{"formula": "Zr2Pt9In", "sg": "P4/mmm", "xc": "ML-r2SCAN", "mean interband ε2 from 800 to 2500 nm": 25.8}
{"formula": "orthorhombic La3Ge2Si2", "sg": "Immm", "xc": "ML-r2SCAN", "mean interband ε2 from 800 to 2500 nm": 29.4}
{"formula": "orthorhombic La2MgGa3", "sg": "Fmmm", "xc": "ML-r2SCAN", "mean interband ε2 from 800 to 2500 nm": 27.6}
{"formula": "monoclinic Ho12Si9Ni12Pt5", "sg": "C2", "xc": "ML-r2SCAN", "mean interband ε2 from 800 to 2500 nm": 32.1}